the Ca2Cu3Zn4Al(101) surface (space group P-4m2, No. 115) was studied in ML-r2SCAN meta-GGA, where its surface energy equals 1.06 J/m2.